# A fitted model's guesses for materials that may not exist (not first-principles results)

With ML-r2SCAN+rVV10, we obtain for a-BaO–ZrO2 (59 mol% BaO, 41 mol% ZrO2) (remark: a learned potential made the glass) a formation energy per atom (E_form) of -3.37 eV per atom.

Calculations on amorphous Ba63In37 oxide with ML-r2SCAN+rVV10 (remark: a learned potential made the glass) yield a formation energy per atom (E_form) of -2.46 eV per atom.

With ML-r2SCAN+rVV10, we obtain for a-H38Si62 (2.001 g/cm3) (remark: a learned potential made the glass) a formation energy per atom (E_form) of 0.20 eV per atom.

With ML-r2SCAN+rVV10, we obtain for a-SiO2–WO3–B2O3 (76 mol% SiO2, 19.8 mol% WO3, 4.2 mol% B2O3) (remark: a learned potential made the glass) a formation energy per atom (E_form) of -2.73 eV per atom.

With ML-r2SCAN+rVV10, we obtain for a-Si0.67Ca0.33O0.57N0.73 (remark: a learned potential made the glass) a formation energy per atom (E_form) of -2.06 eV per atom.

Calculations on a-Al0.39Hf0.38Y0.15La0.08O1.15N0.36 with ML-r2SCAN+rVV10 (remark: a learned potential made the glass) yield a formation energy per atom (E_form) of -3.05 eV per atom.

Calculations on a-Ga2O3–ZnO–In2O3–ZrO2 (33.8 mol% Ga2O3, 45.6 mol% ZnO, 13.2 mol% In2O3, 7.4 mol% ZrO2) with ML-r2SCAN+rVV10 (remark: a learned potential made the glass) yield a formation energy per atom (E_form) of -1.94 eV per atom.

With ML-r2SCAN+rVV10, we obtain for a-SiO2–K2O–P2O5–MgO (75.6 mol% SiO2, 17.1 mol% K2O, 4.9 mol% P2O5, 2.4 mol% MgO) (remark: a learned potential made the glass) a formation energy per atom (E_form) of -2.81 eV per atom.

Calculations on a-Te39Se34Sb15Ge12 with ML-r2SCAN+rVV10 (remark: a learned potential made the glass) yield a formation energy per atom (E_form) of -0.06 eV per atom.

With ML-r2SCAN+rVV10, we obtain for a-Al2O3-Li2O (molar ratio 84:16) (remark: a learned potential made the glass) a formation energy per atom (E_form) of -3.14 eV per atom.

Calculations on a-PbO-Ta2O5 (molar ratio 87.6:12.4) with ML-r2SCAN+rVV10 (remark: a learned potential made the glass) yield a formation energy per atom (E_form) of -1.84 eV per atom.

Calculations on Fe47Ni35B10Ta8 amorphous alloy with ML-r²SCAN (remark: a learned potential made the glass) yield a formation energy per atom (E_form) of 0.02 eV per atom.

Calculations on a-Te38S26Ge20Ga16 with ML-r2SCAN+rVV10 (remark: a learned potential made the glass) yield a formation energy per atom (E_form) of -0.24 eV per atom.

With ML-r2SCAN+rVV10, we obtain for a-As45Se28Ge27 (remark: a learned potential made the glass) a formation energy per atom (E_form) of -0.01 eV per atom.

With ML-r2SCAN+rVV10, we obtain for amorphous Si59Al19B17Zr5 oxide (remark: a learned potential made the glass) a formation energy per atom (E_form) of -2.95 eV per atom.

With ML-r2SCAN+rVV10, we obtain for a-Se43As29Ge16Ga12 (remark: a learned potential made the glass) a formation energy per atom (E_form) of -0.20 eV per atom.

Calculations on a-Lu2O3–MgO–K2O–P2O5 (50.8 mol% Lu2O3, 30.5 mol% MgO, 10.2 mol% K2O, 8.5 mol% P2O5) with ML-r2SCAN+rVV10 (remark: a learned potential made the glass) yield a formation energy per atom (E_form) of -3.37 eV per atom.

With ML-r2SCAN+rVV10, we obtain for a-SnO2–GeO2–Nb2O5 (62.2 mol% SnO2, 26.7 mol% GeO2, 11.1 mol% Nb2O5) (remark: a learned potential made the glass) a formation energy per atom (E_form) of -1.94 eV per atom.

With ML-r2SCAN+rVV10, we obtain for a-W0.73Si0.27O1.66N0.71 (remark: a learned potential made the glass) a formation energy per atom (E_form) of -1.91 eV per atom.

Calculations on In68Y32 amorphous alloy with ML-r2SCAN+rVV10 (remark: a learned potential made the glass) yield a formation energy per atom (E_form) of -0.34 eV per atom.

With ML-r2SCAN+rVV10, we obtain for a-La2O3-BaO (molar ratio 62.6:37.4) (remark: a learned potential made the glass) a formation energy per atom (E_form) of -3.47 eV per atom.

With ML-r2SCAN+rVV10, we obtain for amorphous Al94Sc6 oxide (remark: a learned potential made the glass) a formation energy per atom (E_form) of -3.27 eV per atom.

With ML-r2SCAN+rVV10, we obtain for a-Ta2O5–SnO2–Al2O3 (52.5 mol% Ta2O5, 36.1 mol% SnO2, 11.5 mol% Al2O3) (remark: a learned potential made the glass) a formation energy per atom (E_form) of -2.79 eV per atom.

Calculations on amorphous Sn59W28N13 oxide with ML-r2SCAN+rVV10 (remark: a learned potential made the glass) yield a formation energy per atom (E_form) of -1.86 eV per atom.

Calculations on a-Se62Si17As15In6 with ML-r2SCAN+rVV10 (remark: a learned potential made the glass) yield a formation energy per atom (E_form) of -0.29 eV per atom.

Calculations on amorphous Hf65Sr35 oxide with ML-r2SCAN+rVV10 (remark: a learned potential made the glass) yield a formation energy per atom (E_form) of -3.61 eV per atom.

With ML-r2SCAN+rVV10, we obtain for a-Hf65S18Te17 (remark: a learned potential made the glass) a formation energy per atom (E_form) of -0.75 eV per atom.

Calculations on amorphous Fe65Co23B7Zr5 with ML-r²SCAN (remark: a learned potential made the glass) yield a formation energy per atom (E_form) of 0.05 eV per atom.

With ML-r2SCAN+rVV10, we obtain for amorphous Si51N49 at 2.952 g/cm³ (remark: a learned potential made the glass) a formation energy per atom (E_form) of -0.83 eV per atom.

With ML-r2SCAN+rVV10, we obtain for a-Te0.81Si0.19O1.38N0.41 (remark: a learned potential made the glass) a formation energy per atom (E_form) of -1.21 eV per atom.

Calculations on a-Lu0.56Zr0.34Si0.1O0.93N0.52 with ML-r2SCAN+rVV10 (remark: a learned potential made the glass) yield a formation energy per atom (E_form) of -2.90 eV per atom.

Calculations on a-Hf0.65Mg0.35O0.71N0.63 with ML-r2SCAN+rVV10 (remark: a learned potential made the glass) yield a formation energy per atom (E_form) of -2.53 eV per atom.